Output of a DFT surrogate for possibly hypothetical materials (not calculations).

ML-r2SCAN+rVV10 run on NiSi₂(111)/1L-WS₂ finished: energy per unit area to separate the interface into unrelaxed slabs = 0.35 J m-2
ML-HSE06 run on KTmSiS4 (C2/m), (111) surface, from the bulk band edges (remark: 4f levels left out) finished: valence band maximum below the vacuum level = 5.96 eV
ML-r2SCAN run on amorphous SiO₂/HfO₂ interface modified by an oxide layer of 75 at.% Ge and 25 at.% Tb on a cation basis (remark: a learned potential made the glass; this method failed a lab check; the HfO2 is largely crystalline) finished: ΔVt = -0.134 V
ML-r2SCAN run on hexagonal Hf (P6₃/mmc), dilute limit of Au doping finished: solution enthalpy referenced to the pure solute element = -0.46 eV
ML-r2SCAN with HSE06's shift run on amorphous 68.4SiO₂·28.3Ta₂O₅·3.3Al₂O₃ (remark: a learned potential made the glass; this method failed a lab check) finished: estimated optical band gap E_g from the Tauc plot = 5.11 eV
ML-DD-RSH-CAM run on monoclinic HgSe₃ (C2), Hg-on-Se antisite defect (Hg_Se) (remark: further charges may be stable) finished: ε(0/−1) − E_v = 1.05 eV
ML-HSE06 run on monoclinic CsPbTaSe₄ (P2₁/m) finished: estimated VBM–CBM gap = 2.75 eV
ML-r2SCAN+rVV10 run on a-Hf₄₅N₁₀Te₂₆Se₁₉ (remark: a learned potential made the glass) finished: modulus of elasticity = 64 GPa
ML-r2SCAN run on Ti2SnN (I-4), (210) surface finished: O adsorption energy (r2SCAN) = -2.13 eV
ML-r2SCAN run on Al in Rh at 750 K finished: segregation free energy at grain boundaries (ΔF_seg) = -0.17 eV
ML-r2SCAN+rVV10 run on rhombohedral Ga₂TeSe (01-12) (R3m) finished: surface formation energy = 0.57 J m-2
ML-r2SCAN run on rhombohedral ZnAlAsTe (R-3) finished: ε_elec from r2SCAN = 8.1